README: all listed values are machine-learned estimates of what the stated method would give and should not be cited as calculations or measurements. Some random noise has been added.

Estimated r2SCAN | the Mg-on-Ge substitution in the interfacial region of Cu/Ge(001) (remark: an idealized interface) | best-site segregation energy (interface minus semiconductor interior) | -1.6 eV
Checked the estimated r2SCAN bulk-to-interface transfer energy (dopant energy at the best interface site minus that in the semiconductor) for substitutional Ge on the Si site at the Si(001) face beneath a layer of Y5Sn3 (relaxed from COD 1527516) (remark: an idealized interface) and got about -0.5 eV.
For reference, the estimated r2SCAN segregation energy per atom (most stable interface position minus a position inside the semiconductor) for substitutional As at the interface of Mg on SiGe(001) (remark: an idealized interface) is -2.9 eV.
The estimated r2SCAN minimum segregation energy (interface minus semiconductor interior, at the most favourable site) for the Al-on-Si substitution at the buried interface of amorphous Dy0.6Hf0.4O1.7-covered SiGe3(001) (remark: an idealized interface; a learned potential made the glass) is -0.06 eV.
This section concerns the Ba (bcc)/Si(001) interface with an extra Nb atom between lattice sites (remark: an idealized interface), whose interface segregation energy (lowest-energy interface site minus semiconductor bulk site) in estimated r2SCAN is about -1.05 eV.
The interfacial segregation energy (energy at the preferred interface site, taking the semiconductor interior as zero) that estimated r2SCAN assigns to amorphous Ti0.8Si0.2O2 on SiGe(001) with one Mg atom in place of a host Si atom at the interface (remark: an idealized interface; a learned potential made the glass) is -3.02 eV.
